Neural-network predictions (not first-principles results):

formula	symmetry	case	method	remark	result
1L GeSe in contact with As(0001)	-	-	ML-r2SCAN+rVV10	-	unrelaxed work of separation W_sep 0.36 J m⁻²
ThAl₆Ag₄Pd₂ intermetallic	Fm-3m	-	ML-DFT-r2SCAN	-	K_0 118 GPa
VTcO₄·3H₂O	P6₃mc	-	ML-r2SCAN and r2SCAN+rVV10	-	low-frequency dielectric constant 7.4
TiNb₅Mo₂ intermetallic	Pccm	(010) facet	ML-DFT-r2SCAN	-	specific surface energy 2.38 J m⁻²
Y2Ir2Al3	C2/m	-	ML-DFT-r2SCAN	-	estimated bandgap 0.00 eV
B2Se3	Cc	-	ML-DFT-r2SCAN	-	K_0 71 GPa
C₁₆H₁₂Br₂ZnN₈	P-1	-	ML-r2SCAN+rVV10	-	K_0 14.0 GPa
Cs2RhOCl5	Cmcm	-	ML-DFT-HSE06	-	high-frequency dielectric constant ε_∞ 3.15
ClCsFInO₄W	P-1	-	ML-DFT-HSE06	-	estimated bandgap 5.44 eV
SrTa4O11	P6322	(0001) surface	ML-DFT-r2SCAN	-	specific surface energy 1.28 J m⁻²
Li₆Mn₂N₂OS	P-1	-	ML-DFT-r2SCAN	-	E_f -1.06 eV atom⁻¹
Ge/In₀.₅Al₀.₀₆₂₅Ga₀.₄₃₇₅P heterostructure, coherently strained to (110)-oriented GaAs	-	-	ML-HSE06 + spin-orbit coupling	this method failed a lab check	CBO (In₀.₅Al₀.₀₆₂₅Ga₀.₄₃₇₅P relative to Ge) 0.27 eV
GeBON glass (21.2 at.% Ge, 16 at.% B, 55.9 at.% O and 6.9 at.% N)	-	-	ML-DFT-r2SCAN	a learned potential made the glass	ε_s 5.45
Li6VSe4Br3	R3	-	ML-DFT-r2SCAN	-	electron band mass 5.1 m_e
ZnFeF4	P-1	(1-11) surface, from the bulk band edges	ML-DFT-HSE06	-	ionisation energy 6.31 eV
C₂CaO₆Sr	Pmc2₁	-	ML-DFT-r2SCAN	without LO-TO splitting	highest-frequency Γ mode without LO–TO splitting 1524 cm⁻¹
BiS2Cl2	C2/m	(011) surface	ML-DFT-r2SCAN	-	specific surface energy 0.09 J m⁻²
Fm-3m TaN(100) on Ima2 Ba2In2O5(100)	-	-	ML-r2SCAN+rVV10 with HSE06 band edges	this method failed a lab check	E_c − E_F at the interface 0.36 eV
HKO₈P₂Zr	P2/c	-	ML-HSEsol	-	E_f -2.61 eV atom⁻¹
InAs/In₀.₂₅Al₀.₇₅As₀.₇₅Sb₀.₂₅ heterostructure, coherently strained to (001)-oriented GaAs₀.₅Sb₀.₅	-	-	ML-HSE06 + spin-orbit coupling	this method failed a lab check	VBO (InAs relative to In₀.₂₅Al₀.₇₅As₀.₇₅Sb₀.₂₅) 0.21 eV
Pd₃Sn in contact with AlAs(001)	-	-	ML-r2SCAN with HSE06 band edges	this method failed a lab check	E_c − E_F at the interface 0.91 eV
tetragonal ThOS(001) on top of cubic KBr(100), coincidence cell 2	-	-	ML-r2SCAN+rVV10 with HSE06 band edges	-	VBO (ThOS relative to KBr) 0.76 eV
Zr6CrTe2	P-62m	(21-31) surface	ML-DFT-r2SCAN	-	OOH adsorption energy (r2SCAN) 1.40 eV
Ba₆N₂P	C2/m	-	ML-r2SCAN+rVV10	-	shear modulus 5.3 GPa
MgY in contact with ZnSe(110)	-	-	ML-r2SCAN with HSE06 band edges	this method failed a lab check	E_c − E_F at the interface 0.36 eV
cesium bismuth sulfide (CsBi₅S₈)	C2/m	-	ML-r2SCAN+rVV10	-	electron band mass 0.37 m_e
film of TiN(001) on YB₆(111) (calcium hexaboride type)	-	-	ML-r2SCAN+rVV10	this method failed a lab check	interfacial work of separation 1.31 J m⁻²
lithium molybdenum telluride (Li₄Mo₉Te₁₂)	P-3	-	ML-DFT-PBEsol	-	K_0 38.0 GPa
Sr₃Ti–a-HfO₂ interface, interfacial oxygen 7 nm⁻²	-	-	ML-DFT-r2SCAN	a learned potential made the glass	unrelaxed work of separation 3.04 J m⁻²
MnTaZr₃ intermetallic	Cmcm	(131) facet	ML-RPBE	-	CO adsorption energy (RPBE) -2.70 eV
BaGa₂GeS₆ (BGGS)	P3	vacancy-mediated S self-diffusion, ion charge: -2, path: the easiest	ML-HSE06 on a learned potential's paths	-	diffusion barrier 0.81 eV
SmNi2Bi2H2	C2	-	ML-DFT-r2SCAN	4f levels left out	estimated bandgap 0.00 eV